Throughout this document, values are a machine-learned model's estimates of what the named functional would produce, not calculations or measurements. Some random noise has been added.

Method: estimated r2SCAN; property: segregation energy (dopant energy at the best interface site minus that inside the semiconductor); structure: a substitutional Bi atom at the interface that Ge(110) forms with TaSi2 (remark: an idealized interface); value: -1.0 eV.
The segregation energy (dopant energy at the best interface site minus that inside the semiconductor) for a single Fe interstitial at the plane of contact between V3Pd and Si(111) (remark: an idealized interface), according to estimated r2SCAN, is -2.9 eV.
The estimated r2SCAN functional places the segregation energy (best interface site versus semiconductor bulk, negative values favour pile-up) for the NiSi2/Si(110) interface with one W atom in an interstitial position (remark: an idealized interface) at -3.0 eV.
Using estimated r2SCAN, we find that the segregation energy (energy change on moving the dopant from inside the semiconductor to its most stable interface site) for an interface between Lu3Si5 (AlB2 type with ordered vacancies) and Ge(110) containing a single N atom replacing Ge (remark: an idealized interface) is -3.06 eV.
System: Si on a host lattice site at the plane of contact between HfRh and Ge(001) (remark: an idealized interface); functional: estimated r2SCAN; segregation energy (final minus initial energy as the dopant leaves the semiconductor interior for the best interface site): about 0.0 eV.
For Pt2Ge on Si(111) with interstitial Ru at the interface (remark: an idealized interface), the minimum segregation energy (interface minus semiconductor interior, at the most favourable site) at the estimated r2SCAN level of theory is -1.6 eV.
What does estimated r2SCAN give for the dopant segregation energy (positive if the dopant prefers the semiconductor interior to every interface site) of Mg occupying one Si site at an interface site in the Hf4CuSi4/Si(110) stack (remark: an idealized interface)? about -2.80 eV.
For the segregation energy (energy change on moving the dopant from inside the semiconductor to its most stable interface site) for the amorphous Al2O3/Si3Ge(001) interface with the C_i defect (remark: an idealized interface; a learned potential made the glass), the estimated r2SCAN value is -3.90 eV.
The estimated r2SCAN prediction for the segregation energy (final minus initial energy as the dopant leaves the semiconductor interior for the best interface site) of an interface between ZrGe and Ge(001) containing an interstitial Sc atom (remark: an idealized interface) is about -2.33 eV.
In the estimated r2SCAN description of an interstitial Au atom at an interface site in the ZrSi2/Ge(110) stack (remark: an idealized interface), the minimum segregation energy (interface minus semiconductor interior, at the most favourable site) is -2.4 eV.
The estimated r2SCAN functional places the dopant segregation energy (best interface site relative to the semiconductor interior, negative if the interface is preferred) for interstitial S at the junction of Mo3Ge and Si(110) (remark: an idealized interface) at about -1.88 eV.
Modelling S occupying one Si site placed at the AuZn-on-Si(110) interface (remark: an idealized interface) with estimated r2SCAN, one finds that the segregation energy (energy change on moving the dopant from inside the semiconductor to its most stable interface site) is -2.3 eV.
If estimated r2SCAN is used for the amorphous Al2Ti2O7/Si(001) heterointerface hosting the Mo_i defect (remark: an idealized interface; a learned potential made the glass), the resulting interface segregation energy is -0.1 eV.
[estimated r2SCAN] The segregation energy (best interface site versus semiconductor bulk, negative values favour pile-up) for the Na_i defect at the plane of contact between Er and SiGe(001) (remark: an idealized interface) is about -1.3 eV.
Note on an interstitial F atom at the Ge(001) face beneath a layer of Hf5Si3 (remark: an idealized interface): dopant segregation energy (positive if the dopant prefers the semiconductor interior to every interface site) with estimated r2SCAN is about -1.0 eV.
